ML estimates

Calculations on C18H38Ge4O7 [C2] with ML-r2SCAN+rVV10 shifted to the HSE06 gap yield a direct optical absorption onset E_onset at 10 μm⁻¹ of 6.61 eV. Calculations on lanthanum bismuth oxide (LaBiO3) [C2/c] with ML-r2SCAN shifted to the HSE06 gap yield a direct optical absorption onset E_onset at 10 μm⁻¹ of 4.78 eV.